Surrogate-model predictions

When Im-3m Na(110) on R-3m RbTmS2(10-14) is calculated with ML-estimated r2SCAN+rVV10 (remark: this method failed a lab check: work of separation), the work of separation per unit area is 0.69 J/m2.
We ran ML-estimated r2SCAN+rVV10 on rhombohedral GaBO$_{3}$(10$\bar{1}$1) covered by cubic InSb(110) and found that its work of separation per unit area is 0.44 J/m2.